Estimated by a model fitted to DFT

Within ML-estimated DFT-HSE06, an oxygen-site vacancy neighboring aluminum-site nickel in rhombohedral LAO is found to have a pairing energy ((Ni_{Al}–V_{O})^3+ formed from Ni_{Al}^+ + V_{O}^2+, > 0 is attractive) of 0.26 eV.
Germanium-site strontium neighboring germanium-site aluminum in alpha-quartz germania (P3121) was studied in ML-predicted DFT-HSE06, where its pairing energy ((Al_{Ge}–Sr_{Ge})^2- formed from Al_{Ge}^- + Sr_{Ge}^-, > 0 is attractive) equals 0.11 eV.
Within estimated DFT-HSE06, titanium-site calcium neighboring strontium-site boron in antiferrodistortive STO (remark: shallow levels aren't counted) is found to have a charge-state transition level (3−/−) referenced to the VBM of 3.33 eV.
Sn on Al's site next to Ta on Al's site in alpha-Al2O3 (R-3c) was studied in ML-DFT-HSE06 (remark: shallow levels aren't counted), where its charge-state transition level (2−/−) referenced to the VBM equals 7.52 eV.